non-crystalline 70.3ZnO-15.2Ga2O3-6.1In2O3-8.5SiO2 (mol%) | ML-r²SCAN (remark: a learned potential made the glass) | DC dielectric constant: 12.0
non-crystalline 55WO3-28CaO-17TiO2 (mol%) | ML-r²SCAN (remark: a learned potential made the glass) | DC dielectric constant: 11.9